Machine-learning estimates, not calculations

crystal, space group, case, theory, remark, result
monoclinic ZrO2, -, "extra, interstitial Mn atom beside Zr at an O site", ML-predicted HSE06, -, binding energy (positive if they attract) (Fermi level at the host's own trapped hole's level) -4.25 eV
tetragonal SnO, -, nearest-neighbor pair of I on the O site and a B_Sn substitution, surrogate HSE06, shallow levels aren't counted, +1/0 charge-state transition energy above the VBM 0.18 eV
4H-SiC, -, substitutional Ga on the C sublattice paired with a vacant Si site, estimated HSE06, -, charge-conserving binding energy for Ga_C(-1) + v_Si(0) → Ga_C–v_Si(-1) 3.4 eV
m-HfO2, -, nearest-neighbour configuration of an empty O lattice site and a single Fe atom replacing Hf, surrogate HSE06, shallow levels aren't counted, transition level above valence band (0/-1) 4.35 eV
zircon-type HfSiO4, -, Ni_Si-N_i pair, surrogate HSE06, -, binding energy evaluated at mid-gap 0.81 eV
diamond cubic Si, -, Se_Si-Li_i pair, estimated HSE06, shallow levels aren't counted, transition level above valence band (+1/0) 1.09 eV
rhombohedral LaAlO3, -, Ba on La's site next to N on O's site, ML-predicted HSE06, -, defect-pair binding energy for Ba_La(0) + N_O(+4) → Ba_La–N_O(+4) 0.75 eV
α-Al2O3, R-3c, Li on Al's site next to a vacancy of Al, ML-estimated HSE06, -, binding energy (positive if they attract) (Fermi level at the conduction band's bottom) -1.96 eV
cubic BAs, F-43m, La occupying one B site in the first coordination shell of the Cu interstitial, ML-estimated HSE06, shallow levels aren't counted, +1/-1 charge-state transition energy above the VBM 1.71 eV
In2O3, -, "Ga on the In site paired with a In vacancy carrying total charge -3, bixbyite", surrogate r2SCAN, -, diffusion barrier 2.09 eV
ZB InP, -, Se at a site normally held by P in the first coordination shell of B on the In sublattice, ML-HSE06, -, binding energy (Fermi level at mid-gap) 0 eV
zinc-blende GaAs, -, Lu on the Ga site beside As on the Ga site, ML-HSE06, -, Fermi-level-dependent binding energy at the valence band's top 0.08 eV
β-Si3N4, -, C atom occupying a N site next to C at a N site, surrogate HSE06, -, complex binding energy for total charge -2 -0.66 eV
Sc2O3, Ia-3, "C_O–V_O complex with charge -2, bixbyite", surrogate r2SCAN, -, diffusion barrier 3.06 eV
wurtzite GaN, P63mc, complex of Lu substituting for Ga and a N vacancy, estimated HSE06, shallow levels aren't counted, transition level above valence band (+3/+2) 0.29 eV
cubic BN, -, nearest-neighbor pair of sulfur substituting for nitrogen and phosphorus replacing a boron atom, estimated HSE06, shallow levels aren't counted, transition level above valence band (+3/+1) 3.04 eV
fluorite CeO2, -, Zr substituting for Ce beside substitutional As on the O sublattice, ML-HSE06, -, binding energy (positive if they attract) (As_O(+3) + Zr_Ce(0) → As_O–Zr_Ce(+3)) 1.16 eV
sinoite (Si2N2O), -, nearest-neighbour pair of C on the N sublattice and Hf occupying one Si site, ML-predicted HSE06, shallow levels aren't counted, +2/+1 level below the conduction band minimum 6.58 eV
zinc-blende GaP, -, -5 state of substitutional Na on the Ga sublattice diffusing with a Ga vacancy, estimated HSE06, -, rate-limiting migration barrier 2.15 eV
HfZrO4, Pc, "nearest-neighbour configuration of the V_Zr defect and a single La atom replacing Hf, an ordered alloy", ML-predicted HSE06, -, binding energy with pair and constituents neutral 1.34 eV
wurtzite BeO, -, Ti interstitial with charge +4, ML-estimated r2SCAN, -, migration barrier 2.52 eV
silicon dioxide (SiO₂), No. 154, "interstitial vanadium diffusion, α-quartz, charge state +3", ML-r2SCAN, -, migration barrier 0.59 eV
Cu2O, Pn-3m, Sr occupying one Cu site adjacent to one Cr atom in an interstitial position, estimated HSE06, -, binding energy of the 0 complex 0.7 eV
ordered zinc-blende GeSi, F-43m, "vanadium hopping between interstitial positions, +2 charge state", ML-predicted DFT-r2SCAN, -, migration barrier 1.48 eV